# Approximate values from a learned model for known or invented materials (not calculations)

| crystal | symmetry | case | theory | remark | result |
|---|---|---|---|---|---|
| Be2Ta2O7 | P-1 | - | ML-r2SCAN+rVV10 | - | modulus of rigidity (G) 98 GPa |
| InZn2AuSb8 | P2_1 | at 300 K | ML-r2SCAN | - | lattice thermal conductivity κ_l in the absence of isotopic disorder 2.04 W/(m K) |
| glassy Te38Tl37Se25 | - | - | ML-r2SCAN with HSE06's shift | a learned potential made the glass; this method failed a lab check | predicted E_Tauc 0.85 eV |
| Sc2Ba2O5 (100) surface | P2_1/m | - | ML-r2SCAN | - | ionization energy 4.39 eV |